These calculated values have been blurred a little, so none is exact

At the approximate HSE level, Al incorporated on the Hf sublattice complexed with Sr incorporated on the Hf sublattice in monoclinic HfO2 (remark: the host may rearrange around Al_Hf–Sr_Hf(-1)) shows a (−1/−3) CTL above the VBM of 1.6 eV.